These notes report only estimates from a machine-learned model of what the named methods would give, not calculations or measurements. Some random noise has been added.

The ML-HSE06 number for the neutral-pair binding energy (positive when the pair is more stable than its separate neutral parts) of SiGe with B substituting for Si sitting right next to the Bi_Si substitutional defect is about 1.34 eV.
Within the ML-HSE06 approximation, the defect-pair binding energy for the nearest-neighbour configuration of one Cd atom in place of a host Si atom and Li at a site normally held by Si in Si (remark: all defects neutral) takes the value about 1.44 eV.
Estimated sequential binding energy (energy with which the preformed neutral cluster holds one further neutral interstitial) for an interstitial C atom bound to a dopant-vacancy complex of composition Mg3V in silicon (ML-HSE06): 2.6 eV.
Based on ML-HSE06, the binding energy (neutral pair relative to its separate neutral parts, positive if bound) for interstitial Na and Si occupying one Te site in adjacent positions in the ZnTe (F-43m) lattice is estimated at 1.9 eV.
In the ML-HSE06 description of interstitial C with a single Li atom replacing Si as its nearest neighbour in SiGe (F-43m), the neutral binding energy (referenced to the two isolated neutral defects, positive if pairing is favoured) is 2.1 eV.
The short answer is that the ML-HSE06 total cluster binding energy for a monovacancy with four C substituted in its first shell in Si (Fd-3m) (remark: all defects neutral) is 2.5 eV.
ML-HSE06 puts the pair dissociation energy (energy needed to split the neutral pair into isolated neutral defects) for the Na_i defect paired with an interstitial Nb atom at nearest-neighbour distance in β-Ga2O3 at about -0.4 eV.
For a defect pair in Ge with interstitial Mo next to a substitutional Na atom, the complex binding energy (sum of the two neutral formation energies minus that of the neutral pair) at the ML-HSE06 level of theory is 2.2 eV.
Density functional theory with ML-HSE06 puts the neutral complex binding energy for substitutional Se on the O site paired with one F atom in place of a host O atom at nearest-neighbour distance in HfSiO4 at about 0.1 eV.
With the ML-r2SCAN functional, the segregation energy (negative when the best interface site is more stable than a site inside the semiconductor) for Zn occupying one Ge site at the plane of contact between amorphous Ho0.7Si0.3O1.41N0.16 and Ge(001) (remark: an idealized interface; a learned potential made the glass) works out to 0.5 eV.
Here the interstitial binding energy (relative to the existing neutral cluster and a distant neutral interstitial, positive if bound) for an interstitial Cl atom bound to a vacancy decorated with four C on adjacent substitutional sites in Ge (Fd-3m) is given by ML-HSE06 as 3.7 eV.
With exchange and correlation described by ML-HSE06, the pairwise binding energy for N substituting for S next to one As atom in place of a host S atom in monolayer WS2 (remark: all defects neutral) is 1.3 eV.
